Surrogate-model predictions for real and hypothetical materials (not simulated directly):

We ran ML-HSE06 on Cu_Sr in SrCuAs (strontium copper arsenide) [P63/mmc] (remark: further charges may be stable) and found that its (-/0) charge transition level below the CBM is 0.55 eV.
When Mn_Ga in GaAl2P3 (gallium aluminum phosphide) [Cc] is calculated with ML-HSE06 (remark: further charges may be stable), the (-/0) charge transition level below the CBM is 1.60 eV.
We ran ML-r²SCAN with HSE06 band edges on As_S in SmPS [Pnma] (remark: further charges may be stable; 4f levels left out) and found that its (-/0) charge transition level below the CBM is 0.32 eV.
When Ir_O in NiWO4 (nickel tungsten oxide) [Cmcm] is calculated with ML-HSE06 (remark: further charges may be stable), the (-/0) charge transition level below the CBM is 1.88 eV.
When V_Cu in AgCu2PSe4 [I-42m] is calculated with ML-HSE06 (remark: further charges may be stable), the (-/0) charge transition level below the CBM is 1.22 eV.
We ran ML-r²SCAN with HSE06 band edges on N_As in BeSiAsP [Cc] (remark: further charges may be stable) and found that its (-/0) charge transition level below the CBM is 0.03 eV.
We ran ML-HSE06 on Zr_Y in YSc3O6 (yttrium scandium oxide) [Ia-3] (remark: further charges may be stable) and found that its (-/0) charge transition level below the CBM is 0.30 eV.
When O_Se in Bi2SSe2 [Immm] is calculated with ML-HSE06 (remark: further charges may be stable), the (-/0) charge transition level below the CBM is 0.01 eV.
When N_S in KAlPS7 [Cmcm] is calculated with ML-r²SCAN with HSE06 band edges (remark: further charges may be stable), the (-/0) charge transition level below the CBM is 1.91 eV.
When N on H's site in C14H15NO7 [P21] is calculated with ML-r²SCAN with HSE06 band edges (remark: further charges may be stable), the (-/0) charge transition level below the CBM is 0.52 eV.
We ran ML-r²SCAN+rVV10 with HSE06 band edges on V_Ag in Ag2CdSnTe3S [Cm] (remark: further charges may be stable) and found that its (-/0) charge transition level below the CBM is 0.66 eV.
When As_S in In5As3S3 [Pmm2] is calculated with ML-HSE06 (remark: further charges may be stable), the (-/0) charge transition level below the CBM is 0.57 eV.
When P_Sb in Ge4SbPTe4 [R3m] is calculated with ML-HSE06 (remark: further charges may be stable), the (-/0) charge transition level below the CBM is 0.17 eV.
We ran ML-DD-RSH-CAM on V_F in Ca2NF [Fd-3m] (remark: further charges may be stable) and found that its (-/0) charge transition level below the CBM is 1.03 eV.
When Ge on Si's site in Si [Fd-3m] is calculated with ML-r²SCAN with HSE06 band edges (remark: further charges may be stable), the (-/0) charge transition level below the CBM is 0.01 eV.
We ran ML-DD-RSH-CAM on O_As in BeCdSn2As4 (beryllium cadmium tin arsenide) [I-4] (remark: further charges may be stable) and found that its (-/0) charge transition level below the CBM is 0.67 eV.
When Cu_i in La6WO12 (lanthanum tungsten oxide) [R-3] is calculated with ML-HSE06 (remark: further charges may be stable), the (-/0) charge transition level below the CBM is 0.76 eV.
When N_Te in Cd2ZnTe3 (cadmium zinc telluride) [Cc] is calculated with ML-r²SCAN+rVV10 with HSE06 band edges (remark: further charges may be stable), the (-/0) charge transition level below the CBM is 1.72 eV.
We ran ML-DD-RSH-CAM on O on P's site in GeP2 [Pbam] (remark: further charges may be stable) and found that its (-/0) charge transition level below the CBM is 0.47 eV.
We ran ML-r²SCAN with HSE06 band edges on C_O in RaNiO2 (radium nickel oxide) [Cmcm] (remark: further charges may be stable) and found that its (-/0) charge transition level below the CBM is 1.21 eV.
We ran ML-r²SCAN with HSE06 band edges on V_Se in RaSrZn2O2Se2 [P3m1] (remark: further charges may be stable) and found that its (-/0) charge transition level below the CBM is 0.01 eV.
We ran ML-DD-RSH-CAM on V_S in WMoS4 (tungsten molybdenum sulfide) [Amm2] (remark: further charges may be stable) and found that its (-/0) charge transition level below the CBM is 0.60 eV.
We ran ML-r²SCAN+rVV10 with HSE06 band edges on Mg_Ga in GaSb (gallium antimonide) [F-43m] (remark: further charges may be stable) and found that its (-/0) charge transition level below the CBM is 0.86 eV.
We ran ML-r²SCAN with HSE06 band edges on Pd_Si in AgCuCdSiSe4 [I-4] (remark: further charges may be stable) and found that its (-/0) charge transition level below the CBM is 0.58 eV.